Estimated by a model fitted to DFT

cubic silicon carbide (SiC) (F-43m), vacancy-assisted diffusion of substitutional Ru on C sites, 3C, -1 charge state | ML-estimated hybrid DFT (HSE06) | migration barrier 4.27 eV
aluminum arsenide (AlAs), vacancy-assisted diffusion of substitutional O on As sites, +2 charge state | ML-estimated DFT (r2SCAN) | migration barrier 2.39 eV
hexagonal beryllium oxide (BeO) (P63mc), interstitial vanadium diffusion, wurtzite, +3 charge state | ML-predicted DFT (r2SCAN) | migration barrier 2.02 eV
tetragonal zirconia (ZrO2) (P42/nmc), Si_{i} diffusion, tetragonal, neutral | ML-predicted hybrid DFT (HSE06) | migration barrier 1.33 eV
orthorhombic hafnium oxide (HfO2) (Pca21), Si_{i} diffusion, polar orthorhombic, +2 charge state | ML-predicted DFT (r2SCAN) | migration barrier 1.81 eV
trigonal germanium dioxide (GeO2) (P3121), Cu_{i} diffusion, α-quartz, neutral | surrogate DFT (r2SCAN) | migration barrier 0.23 eV
orthorhombic disilicon dinitride oxide (Si2N2O) (Cmc21), Te_{i} diffusion, orthorhombic, neutral | ML-predicted DFT (r2SCAN) | migration barrier 0.75 eV
cubic tantalum carbide (TaC) (Fm-3m), vacancy-assisted diffusion of substitutional Sr on C sites, rock-salt | ML-DFT (r2SCAN) | migration barrier 4.25 eV
cadmium telluride (CdTe), C_{i} diffusion, neutral | ML-hybrid DFT (HSE06) | migration barrier 0.92 eV
zinc selenide (ZnSe), Ti_{i} diffusion, +2 charge state | surrogate DFT (r2SCAN) | migration barrier 1.24 eV
zinc oxide (ZnO), Ti_{i} diffusion, +2 charge state | ML-hybrid DFT (HSE06) | migration barrier 1.15 eV
tetragonal tin monoxide (SnO) (P4/nmm), Mn_{i} diffusion, tetragonal, +2 charge state | estimated DFT (r2SCAN) | migration barrier 0.53 eV